Estimated by a model fitted to DFT

SiC, In_C + V_C complex carrying total charge +3, 4H; surrogate r2SCAN; migration barrier: 5.77 eV
Hf0.5Zr0.5O2 in hafnia's polar orthorhombic form, with Hf and Zr in alternate (001) planes, Zn on Hf's site next to interstitial H; ML-predicted HSE06; binding energy (positive if they attract) (Zn_Hf(0) + H_i(+1) → Zn_Hf–H_i(+1)): 0.66 eV
HfO2 (space group P21/c), N_O with a neighbouring V_O [+3], monoclinic; surrogate r2SCAN; rate-limiting migration barrier: 1.96 eV
wurtzite GaN, complex of the F-on-N substitution and Cu at an interstitial site at nearest-neighbour separation; ML-predicted HSE06 (remark: shallow levels aren't counted); (+1/-1) level measured from the valence band maximum: 3.17 eV
molybdenite (MoS2) (space group P63/mmc), complex of the Mg_Mo substitutional defect and the Cu interstitial at nearest-neighbour separation; surrogate HSE06; complex binding energy, Mg_Mo(-3) + Cu_i(+1) → Mg_Mo–Cu_i(-2): 1.67 eV
alpha-Al2O3 (space group R-3c), Ag on Al's site next to a vacancy of O; ML-HSE06 (remark: shallow levels aren't counted); thermodynamic 0/-1 level above the valence band: 4.27 eV
β-Ga2O3, Li interstitial immediately neighbouring a vacant Ga site; surrogate HSE06 (remark: shallow levels aren't counted); transition level above valence band (+1/0): 1.19 eV
α-quartz SiO2, C substituting for Si adjacent to Li occupying one Si site; estimated HSE06; pair binding energy for a Fermi level at the conduction band's bottom: 0.48 eV
rhombohedral LaAlO3 (space group R-3c), complex of a Ca_La substitution and a Ti_Al substitution; ML-HSE06 (remark: shallow levels aren't counted); +1/0 level, VBM-referenced: 0.12 eV
cubic BN, Ge_B-Lu_B pair; ML-estimated HSE06 (remark: shallow levels aren't counted); +2/+1 level below the conduction band minimum: 5.67 eV
rock-salt MgO, Be on Mg's site next to Sc on Mg's site; ML-predicted HSE06 (remark: shallow levels aren't counted); energy of the +2/+1 transition above the valence band top: 0.04 eV
cubic GaAs, copper atom occupying a gallium site next to a molybdenum atom occupying a gallium site; estimated HSE06; binding energy for E_F pinned at the conduction band's bottom: -0.03 eV
wurtzite AlN, complex of substitutional Cl on the N sublattice and W in place of one Al atom; estimated HSE06 (remark: shallow levels aren't counted); transition level above valence band (0/-1): 5.08 eV
silicon, extra Ni atom between lattice sites paired with one H atom in an interstitial position at nearest-neighbour distance; ML-estimated HSE06; binding energy associated with H_i(+1) + Ni_i(0) → H_i–Ni_i(+1): 0.26 eV
C, Mo atom at an interstitial site in charge state +2, diamond-cubic; ML-predicted r2SCAN; migration energy: 3.38 eV
β-Si3N4, Re substituting for Si beside Hf on the Si site; ML-estimated HSE06; complex binding energy, Hf_Si(0) + Re_Si(+1) → Hf_Si–Re_Si(+1): 0.26 eV